Surrogate-model predictions

According to surrogate r²SCAN+rVV10, orthorhombic cesium lead bromide (010) covered by tantalum nitride (10-10) [P-6m2] (remark: this method failed a lab check: work of separation) has a work of separation of 0.4 J m⁻².
According to surrogate r²SCAN+rVV10, tetragonal yttrium disilicide (001) covered by cubic scandium antimonide (100) has a work of separation of 1.18 J m⁻².
According to surrogate r²SCAN+rVV10, fcc lead(111) covered by cubic iridium(100) has a work of separation of 3.4 J m⁻².
At the surrogate r²SCAN+rVV10 level, the lithium(110)/C54-structured titanium disilicide (010) interface (remark: this method has passed no lab check, and failed one on pairs that react) shows a work of separation of 1.84 J m⁻².
According to surrogate r²SCAN+rVV10, rhombohedral RbLaSe2(0001) covered by hexagonal tantalum diboride (0001) (remark: this method failed a lab check: work of separation) has a work of separation of 0.48 J m⁻².
At the surrogate r²SCAN+rVV10 level, hexagonal strontium(0001) covered by hexagonal BaAg5(10-10) shows a work of separation of 1.52 J m⁻².
At the surrogate r²SCAN+rVV10 level, orthorhombic Zr2Se(010) covered by trigonal IrGe4(0001) shows a work of separation of 2.82 J m⁻².
According to surrogate r²SCAN+rVV10, L10 NbIr(101) covered by hexagonal cadmium(10-10) has a work of separation of 2.51 J m⁻².
At the surrogate r²SCAN+rVV10 level, cubic cesium lead fluoride (110) covered by cubic sodium selenide (110) shows a work of separation of 0.59 J m⁻².
According to surrogate r²SCAN+rVV10, Hf(0001) on AlN(11−20) (wurtzite structure) (remark: this method failed its lab check) has a work of separation of 2.72 J m⁻².
According to surrogate r²SCAN+rVV10, cubic neodymium monoselenide (100) covered by orthorhombic Cu2SnTe3(010) has a work of separation of 0.93 J m⁻².
At the surrogate r²SCAN+rVV10 level, P6/mmm TiB2(0001) on C2/m Ca3V2O8(201) (remark: this method failed a lab check: work of separation) shows a work of separation of 2.93 J m⁻².
At the surrogate r²SCAN+rVV10 level, cubic sodium selenide (111) covered by hexagonal PtSn(10-10) (remark: this method failed a lab check: work of separation) shows a work of separation of 0.68 J m⁻².
At the surrogate r²SCAN+rVV10 level, hcp osmium(10-10) covered by oP10-CrB4(100) shows a work of separation of 5.34 J m⁻².
According to surrogate r²SCAN+rVV10, tetragonal copper indium sulfide (101) covered by hexagonal NbAu2(10-11) (remark: this method failed a lab check: work of separation) has a work of separation of 1.77 J m⁻².
According to surrogate r²SCAN+rVV10, orthorhombic hafnium pentatelluride (010) covered by orthorhombic molybdenum diphosphide (111) has a work of separation of 0.52 J m⁻².
According to surrogate r²SCAN+rVV10, tetragonal magnesium fluoride (101) covered by tetragonal Na2HgO2(001) has a work of separation of 0.28 J m⁻².
At the surrogate r²SCAN+rVV10 level, cubic lead telluride (100) covered by anti-PbCl2-type cesium sulfide (100) shows a work of separation of 0.29 J m⁻².
According to surrogate r²SCAN+rVV10, cubic cadmium telluride (110) covered by D0a TaNi3(010) (remark: this method failed a lab check: work of separation) has a work of separation of 2.08 J m⁻².
According to surrogate r²SCAN+rVV10, cubic YIr2(100) covered by orthorhombic SRO(010) has a work of separation of 3.43 J m⁻².
At the surrogate r²SCAN+rVV10 level, rhombohedral RbHoSe2(10-14) covered by hexagonal dysprosium(0001) (remark: this method failed a lab check: work of separation) shows a work of separation of 1.18 J m⁻².
At the surrogate r²SCAN+rVV10 level, P63/mmc RhTe(10-11) on Pmmn Cu3Al(100) shows a work of separation of 2.09 J m⁻².
According to surrogate r²SCAN+rVV10, ferroelectric orthorhombic hafnium oxide (100) covered by cubic ruthenium aluminide (110) (remark: this method failed a lab check: work of separation) has a work of separation of 1.69 J m⁻².
At the surrogate r²SCAN+rVV10 level, hexagonal nickel antimonide (0001) covered by hexagonal niobium diboride (0001) shows a work of separation of 4.3 J m⁻².